ML-r²SCAN with hybrid band edges predicts that a monolayer MoSe₂ channel with an a-Nb₂O₅ dielectric (remark: a learned potential made the glass; this method failed a lab check) has an electron barrier height of -0.14 eV. ML-r²SCAN with HSE06 band edges predicts that Si(001) contacted by HfCo (remark: this method failed a lab check) has an electron injection barrier of 0.33 eV. ML-HSE06 hybrid DFT gives Zr₆Te₂SeN₆ [#36] a predicted electronic band gap of 1.23 eV. ML-r2SCAN meta-GGA predicts that Ho₃ZnN [#62] has a formation enthalpy of -1.02 eV per atom. ML-r2SCAN meta-GGA predicts that MnCoNi₂Be₂ [#99] has a formation enthalpy of -0.27 eV per atom. ML-r2SCAN meta-GGA predicts that Cs2LaZr2PaO10 [P-1] has a hole eff. mass of 4.0 m_0. ML-r²SCAN and r²SCAN+rVV10 gives Tl3Sr2NpSe6 [C2/m] a static dielectric constant ε0 of 21.1. ML-r²SCAN+rVV10 with HSE06 band edges predicts that Fm-3m Rh(100) on P-4m2 AlInAs2(100) [zincblende (110)] (remark: this method failed a lab check) has an electron injection barrier of 0.52 eV. ML-r2SCAN meta-GGA gives Cr₃Ta deposited on a-ZrO₂ (remark: a learned potential made the glass; this method failed a lab check) an effective work function (EWF) of 4.04 eV. ML-r2SCAN meta-GGA gives Nb₁₂Ni₂Te [#2] a shear modulus of elasticity of 53 GPa. ML-r2SCAN meta-GGA gives melt-quenched amorphous silicon-selenium-sulfur (8 at.% Si, 53 at.% Se and 39 at.% S) (remark: a learned potential made the glass) a static relative permittivity εr of 6.05. ML-r²SCAN+U predicts that Ti₆Ni₅HgOs₃O₂₄ [#2] has a hole eff. mass of 6.1 m_0.